Surrogate-model predictions

| Compound | Space group | System | Method | Result |
|---|---|---|---|---|
| bixbyite In<sub>2</sub>O<sub>3</sub> | - | Be-P pair (BeIn–PO) | surrogate DFT-HSE06 | association energy (positive = bound) for Be<sub>In</sub><sup>-1</sup> + P<sub>O</sub><sup>+5</sup> → (Be<sub>In</sub>-P<sub>O</sub>)<sup>+4</sup> 3.82 eV |
| diamond cubic Si | #227 | Bi-Cr pair (Bi<sub>Si</sub>–Cr<sub>i</sub>) | surrogate DFT-HSE06 | association energy (positive = bound) for neutral defects 0.26 eV |
| alpha-quartz SiO2 | P3221 | interstitial Cu next to interstitial Si | ML-predicted DFT-HSE06 | association energy (positive = bound) for Cu<sub>i</sub><sup>-1</sup> + Si<sub>i</sub><sup>-1</sup> → (Cu<sub>i</sub>-Si<sub>i</sub>)<sup>-2</sup> 0.5 eV |
| zinc-blende CdTe | #216 | Y-vacancy pair (YCd–VCd) | ML-DFT-HSE06 | association energy (positive = bound) for Y<sub>Cd</sub><sup>+1</sup> + v<sub>Cd</sub><sup>0</sup> → (Y<sub>Cd</sub>-v<sub>Cd</sub>)<sup>+1</sup> 0.28 eV |
| ZB InP | - | F-Ge pair (FP–GeIn) | ML-DFT-HSE06 | association energy (positive = bound) for F<sub>P</sub><sup>0</sup> + Ge<sub>In</sub><sup>+1</sup> + e⁻ → (F<sub>P</sub>-Ge<sub>In</sub>)<sup>0</sup> 0.84 eV |
| alpha-SnO | - | Ga-Li pair (GaO–LiSn) | ML-DFT-HSE06 | association energy (positive = bound) for Ga<sub>O</sub><sup>+3</sup> + Li<sub>Sn</sub><sup>-1</sup> → (Ga<sub>O</sub>-Li<sub>Sn</sub>)<sup>+2</sup> 1.68 eV |
| zinc-blende AlAs | F-43m | B on Al's site next to B on Al's site | surrogate DFT-HSE06 | association energy (positive = bound) for Fermi level at the conduction band minimum -0.13 eV |
| B1 MgO | - | Be-C pair (BeMg–CO) | ML-DFT-HSE06 | association energy (positive = bound) for Fermi level at the conduction band minimum 0.92 eV |
| rutile GeO2 | P42/mnm | F on O's site next to Mn on Ge's site | estimated DFT-HSE06 | association energy (positive = bound) for F<sub>O</sub><sup>+1</sup> + Mn<sub>Ge</sub><sup>+1</sup> → (F<sub>O</sub>-Mn<sub>Ge</sub>)<sup>+2</sup> -0.26 eV |
| tetragonal rutile SnO<sub>2</sub> | - | F-Si pair (FO–SiSn) | estimated DFT-HSE06 | association energy (positive = bound) for Fermi level at the valence band maximum 0.06 eV |
| cubic Y<sub>2</sub>O<sub>3</sub> | #206 | P-Cl pair (P<sub>O</sub>–Cl<sub>i</sub>) | ML-predicted DFT-HSE06 | association energy (positive = bound) for Fermi level in the middle of the gap 1.32 eV |
| zircon-type ZrSiO<sub>4</sub> | - | Sc-Y pair (ScZr–YZr) | ML-predicted DFT-HSE06 | association energy (positive = bound) for neutral defects 0.42 eV |